Learned estimates of DFT results for real and hypothetical materials

| crystal | space group | method | result |
|---|---|---|---|
| PPd | I4/mmm | ML-DFT-r2SCAN | formation energy per atom -0.27 eV/atom |
| Li2NiAlF7 | Imma | ML-r2SCAN+U and HSE06 | ion-clamped dielectric constant 1.99 |